* aluminum nitride/InxAl1−xN (x = 0.1875) heterostructure grown on Al0.1875Ga0.8125N(10−10): ML-HSE06 with spin–orbit coupling (remark: this method failed a lab check) conduction band offset Ec(In0.1875Al0.8125N) − Ec(AlN) -1.00 eV
* orthorhombic Te2Se2O3 in #19: ML-r2SCAN+rVV10 modulus of rigidity (G) 14.7 GPa
* iron(100)–monolayer zirconium diselenide interface: ML-r2SCAN+rVV10 unrelaxed W_sep 1.62 J m-2
* cubic SiSn2Pt7Pb7Au15 in #201: ML-r²SCAN predicted band gap 0.00 eV
* tetragonal Lu2Ge2O7: ML-HSE high-frequency dielectric constant ε∞ 3.37
* monoclinic Hf2Mg2V4MoAu3 in #12: ML-r²SCAN ħω_p 2.03 eV
* orthorhombic Ir2O3 in #60: ML-r2SCAN+U (remark: without LO-TO splitting) highest Γ-point phonon frequency 696 cm⁻¹
* tetragonal MgZnSn2As4 in #82, substitutional Ir on the Mg site: ML-r2SCAN+rVV10 with HSE06 band edges (remark: further charges may be stable) donor level (+/0) above Ev 0.58 eV